ML estimates for materials that may not exist.

We ran ML-r²SCAN on the (310) surface of Ni₂Cu(PO₄)₂ (space group C2/m) (from the bulk band edges) and found that its E_vac − E_VBM is 7.14 eV. We ran ML-r2SCAN+rVV10 on a TiN(100) contact to single-layer PdSe₂ and found that its energy per unit area to separate the interface into unrelaxed slabs is 1.42 J/m². We ran ML-HSE06 on ZnSiTeO₆ (space group P3̄1c) and found that its predicted bandgap energy is 4.60 eV. When the (101) surface of RbKPuCl₆ (space group Cc) is calculated with ML-r2SCAN+rVV10, the E_vac − E_VBM is 6.79 eV. We ran ML-r²SCAN on Sn₂As₂S₅ (space group P3̄m1) (temperature: 300) and found that its isotopically pure average lattice thermal conductivity at 300 K (r2SCAN, BTE) is 1.15 W m⁻¹ K⁻¹. When NiTeO₄ (space group Pmn2₁) is calculated with ML-r2SCAN+U, the electron effective mass m* is 0.36 mₑ. We ran ML-r²SCAN on the interface between Hf₃Pt and a-ZrO₂, interfacial oxygen 7 nm⁻² (remark: a learned potential made the glass; this method failed a lab check) and found that its effective workfunction Φ_eff is 3.57 eV. We ran ML-HSE06 with spin–orbit coupling on the interface of Ga₀.₈₇₅In₀.₁₂₅As with In₀.₅₆₂₅Al₀.₃₁₂₅Ga₀.₁₂₅P, strained to In₀.₉₃₇₅Ga₀.₀₆₂₅P (001) (remark: this method failed a lab check) and found that its CBM of In₀.₅₆₂₅Al₀.₃₁₂₅Ga₀.₁₂₅P relative to In₀.₁₂₅Ga₀.₈₇₅As is 0.60 eV. When migration of the phosphorus vacancy in Dy₂Mn₁₂P₇ (space group P6̄) (path: the easiest) is calculated with ML-r2SCAN on a learned potential's paths, the E_mig is 1.10 eV. When Rb₂K₁₂Se₇ (space group R3̄) is calculated with ML-r2SCANh, the heat of formation is -1.30 eV/atom. We ran ML-r2SCAN with HSE06 band edges on silicon incorporated on the antimony sublattice in Na₂Ca₃Mg₆AgSb₇ (space group P3̄m1) (remark: further charges may be stable) and found that its (1−/0) charge transition level above the VBM is 0.00 eV. When amorphous Hf40Al29Y17Sc14 oxynitride with 68% N is calculated with ML-r2SCAN with HSE06's shift (remark: a learned potential made the glass; this method failed a lab check), the predicted Tauc gap is 3.26 eV. We ran ML-r²SCAN on SrAlH₄I (space group C2/m) and found that its static dielectric constant is 8.4. We ran ML-r²SCAN on SrPd₃Ge (space group Imma) and found that its predicted bandgap energy is 0.00 eV. When Zr₃In on O-terminated diamond(111) is calculated with ML-r2SCAN with HSE06 band edges (remark: this method failed a lab check), the n-type Schottky barrier height is 3.75 eV. When Ru3Cr on amorphous HfO2 is calculated with ML-r²SCAN (remark: a learned potential made the glass), the work per unit area to separate the interface without relaxation is 2.24 J/m². When the AlF₃(011̄2)–Bi(0001) interface is calculated with ML-r2SCAN+rVV10 with HSE06 band edges, the n-type Schottky barrier height is 1.71 eV. We ran ML-r2SCAN+U on Sr₆Pu₃Te₂SO₁₈ (space group Imm2) and found that its electron effective mass m* is 14.1 mₑ. We ran ML-HSE06 on Mg3Ta2O8 (space group I41/a) and found that its predicted bandgap energy is 5.94 eV. We ran ML-r2SCAN+rVV10 on Bi2WO6 (space group Fmm2) (remark: without LO-TO splitting) and found that its highest phonon wavenumber at q = 0 (without LO–TO splitting) is 928 1/cm. When La₂Fe₂Zn (space group Immm) is calculated with ML-r²SCAN, the predicted bandgap energy is 0.00 eV. We ran ML-r²SCAN on Y₆Mn₈Ge₁₂Pd₃Rh₉ (space group P4̄m2) and found that its bulk resistivity at room temperature is 104 micro-ohm cm. We ran an ML model of the study of adsorption in HSE06+D4 (starting from r2SCAN's structures) on the (001) surface of Hf₃TiN₂ (space group Amm2) and found that its ΔE_ads of O (HSE06-D4) is -3.46 eV. When Nd₂Sc₄Ta₃Ti₆O₃ (space group P3) is calculated with ML-r²SCAN, the heat of formation is -1.02 eV/atom.